Output of a DFT surrogate for known or invented materials

compound & space group & functional & electron density-of-states effective mass [m0] \\
\hline
AuSbO₄ & Cc & ML-r2SCAN+rVV10 & 2.16 \\
PbSr₆S₈ & Fm3̄m & ML-r²SCAN & 0.46 \\
NiLa₂BaO₅ & Immm & ML-r2SCAN+U & 0.83 \\
Sn₃BaO₆ & P2₁/m & ML-r2SCAN+rVV10 & 0.82 \\
SnLi₂K₅Ge₅NO₁₄ & Pnma & ML-r²SCAN & 0.46 \\
Li₂B₅H₂₄N₅ & I4̄ & ML-r2SCAN+rVV10 & 1.30 \\
CrInSe₃ & C2/c & ML-r²SCAN & 2.61 \\
AuAsF6 & C2/c & ML-r2SCAN+U & 0.78 \\
Zr₃TiKO₈ & Cm & ML-r2SCAN+U & 6.4 \\
InGa7As8 & F-43m & ML-r2SCAN+rVV10 & 0.051 \\
CsBeCrS3 & Cmcm & ML-r²SCAN & 2.34 \\
Al₂SiSeS₄ & Imm2 & ML-r²SCAN & 0.64 \\
VTiNaF₆ & C2/c & ML-r2SCAN+U & 23.3 \\
IrAgK₂Cl₆ & R3̄ & ML-r2SCAN+rVV10 & 1.20 \\
YNaI₄ & P2/m & ML-r2SCAN+rVV10 & 1.73 \\
Zn₃Al₃Sc₃SiS₁₄ & Imma & ML-r2SCAN+rVV10 & 0.45 \\
PtS & I4/m & ML-r2SCAN+rVV10 & 1.18 \\
Sc₃NTe₃ & P2₁/c & ML-r2SCAN+rVV10 & 2.35 \\
YTlRu2O7 & Imma & ML-r²SCAN & 0.80 \\
MoBa₂O₅ & P1 & ML-r²SCAN & 8.2 \\
Zr₈Hf₄O₂₃ & P1̄ & ML-r²SCAN & 4.8 \\
C₁₆H₁₂ClVOS & P1̄ & ML-r2SCAN+rVV10 & 11.5 \\
C2H11Cl9O8 & Cc & ML-r2SCAN+rVV10 & 9.4 \\
Rb₂SbF₇ & C2/c & ML-r²SCAN & 0.96 \\
CH₇N₇O₄ & Pc & ML-r2SCAN+rVV10 & 11.7 \\
CsK7PuSn3I18Br6 & P3 & ML-r2SCAN+rVV10 & 4.4 \\
Cd2(SeN3)(SeN4) & P-1 & ML-r²SCAN & 3.4 \\
RbBiClF3 & Pbca & ML-r²SCAN & 2.20 \\
InLaBa₃O₆ & R3̄c & ML-r2SCAN+rVV10 & 0.54 \\
ReLiRbH₉ & Pnma & ML-r²SCAN & 6.0 \\
C₈H₂₀N₆O₄Mo₂ & P1̄ & ML-r2SCAN+rVV10 & 12.2 \\
CuLu₂KO₄ & P3̄m1 & ML-r²SCAN & 1.18 \\